Properties predicted by machine learning for materials that may not exist

PdCa3Ba (#31); ML-r²SCAN+rVV10; Drude plasma energy ħΩ_p 1.92 eV